Calculated results with some random noise added

Within approximate HSE06 hybrid DFT, N incorporated on the O sublattice in HfO2 (Pca2_1, No. 29) is found to have a transition level ε(0/+1) measured from the VBM of 2.4 eV.